compound  symmetry  case  theory  remark  transition level above valence band (+1/0) [eV]
Ge1 O6 Se2  Pa3̄  Sb incorporated on the Ge sublattice  ML-DD-RSH-CAM  further charges may be stable  5.12
Ba4 In2 O7  P3̄  Nd incorporated on the Ba sublattice  ML-DD-RSH-CAM  further charges may be stable; 4f levels left out  4.62